Crystal; Symmetry; Theory; Conduction-band effective mass [mₑ]
ZnAl4As4S; R3m; ML-r2SCAN+rVV10, without spin-orbit coupling, over all directions; 0.36
O12H8ZnTi2; P2_1/m; ML-r2SCAN+rVV10; 8.0
Rb3RuS3; Cmcm; ML-r2SCAN+rVV10; 8.0
CsTiF5; Imm2; ML-r2SCAN meta-GGA; 12.2